Estimates for ideal, clean interfaces

bcc Nb(100) covered by orthorhombic PtGe₂(110) / estimated r²SCAN+rVV10 / interfacial work of separation: 3.79 J m⁻²
rhombohedral Bi₂Te₂Se(0001) covered by fcc Ag(100) / estimated r²SCAN+rVV10 (remark: this method failed a lab check: work of separation) / interfacial work of separation: 0.8 J m⁻²